Estimates from a network trained on simulations for known or invented materials (not first-principles results)

Crystal, Space group, Case, Theory, Remark, Result
CeGa3Pt, "I4mm, #107", -, ML-r²SCAN, -, estimated bandgap 0.00 eV
O7Se2Tl2(110) slab, "P1, #1", from the bulk band edges, ML-r²SCAN, -, valence band maximum below the vacuum level 6.87 eV
InPtTe, "Pbca, #61", -, ML-r2SCAN+rVV10, -, bulk modulus B_0 102 GPa
melt-quenched amorphous S26Sb53Te21, -, -, ML-r2SCAN+D3, a learned potential made the glass, energy of formation (E_form) -0.06 eV per atom
PrMg(100)/Rb2O(111) Schottky contact, -, -, ML-r2SCAN+rVV10 with HSE06 band edges, this method failed a lab check; 4f levels left out, n-type barrier height 0.80 eV
AgAu5Zn2, "Pbam, #55", -, ML-r²SCAN, -, estimated bandgap 0.00 eV
Al(111) on a Pt2Si(101) (ThH2 structure) substrate, -, -, ML-r2SCAN+rVV10, this method failed a lab check, reversible work per unit area to separate the interface into two free surfaces 2.74 J/m2
BeCdPo2(102) slab, "I-42d, #122", -, an ML model of the study of adsorption in HSE06+D4 (starting from r2SCAN's structures), -, adsorption energy ΔE_H calculated with HSE06+D4 1.07 eV
As2NiSr, "Cmcm, #63", -, ML-r2SCAN+rVV10, -, bulk modulus B_0 82 GPa
BiCa2OPRa2, "I4mm, #107", T/K = 300, ML-r2SCAN+rVV10, -, lattice thermal conductivity κ_pure of isotopically pure material 2.53 W/m·K
LiO6OsSr3, "C2, #5", "neutral O monovacancy, O-rich", ML-r2SCAN+rVV10, -, formation energy E_f 4.70 eV
Pb3La on amorphous HfO2, -, -, ML-r²SCAN, a learned potential made the glass; this method failed a lab check, WF_eff 3.47 eV